Task: estimate the ML-r²SCAN+rVV10 result for C5H9N2AgO6 [No. 2].
Answer: mean sound velocity vm 1.97 km s⁻¹

Task: estimate the ML-r²SCAN result for Zr2NTe [R3m].
Answer: mean sound velocity vm 3.60 km s⁻¹

Q: What does ML-r²SCAN give for Lu2Mo3S12 [No. 71]?
A: The mean sound velocity vm is 2.22 km s⁻¹.

Q: What does ML-r²SCAN give for Ni2AuIn [P4/mmm]?
A: The mean sound velocity vm is 2.59 km s⁻¹.

Q: What does ML-r²SCAN give for Mg5Al5In3N5 [R32]?
A: The mean sound velocity vm is 3.81 km s⁻¹.

Task: estimate the ML-r²SCAN+rVV10 result for AtGaTe [No. 62].
Answer: mean sound velocity vm 1.51 km s⁻¹

Task: estimate the ML-r²SCAN result for Au4MgPd4 [No. 139].
Answer: mean sound velocity vm 2.04 km s⁻¹

Q: What does ML-r²SCAN+U give for As3CaFeMg2O12 [No. 74]?
A: The mean sound velocity vm is 4.32 km s⁻¹.